Properties predicted by machine learning for possibly hypothetical materials (not first-principles results):

We ran ML-r2SCAN on Zr3InN [Pmmm] and found that its predicted VBM–CBM gap is 0.0 eV.